Surrogate-model predictions

compound; space group; system; method; result
o-hafnium dioxide; Pca21; Hf monovacancy complexed with N replacing O; estimated HSE06; E_b (N(O) (q = +3) + V(Hf) (q = 0) ⇌ (N(O)–V(Hf)) (q = +3), energy cost of separating the pair) 5.73 eV
zinc-blende ZnS; F-43m; Ga(i) diffusion, q = +1; surrogate r2SCAN; migration barrier 0.94 eV